Surrogate-model predictions

BAs [F-43m], Cd_B-V_B pair [+2], zinc-blende
functional: estimated r2SCAN
migration barrier: 3.43 eV

WC-type TaN, Mo_N–V_N complex
functional: ML-estimated r2SCAN
long-range migration barrier: 4.76 eV

WSe2 [P63/mmc], interstitial ruthenium diffusion, bulk 2H, charge +2
functional: ML-predicted r2SCAN
hopping barrier for long-range diffusion: 1.54 eV

fluorite-type CoSi2, Sb on Co moving with a neighbouring V_Co
functional: ML-r2SCAN
energy barrier for diffusion (excluding formation): 2.91 eV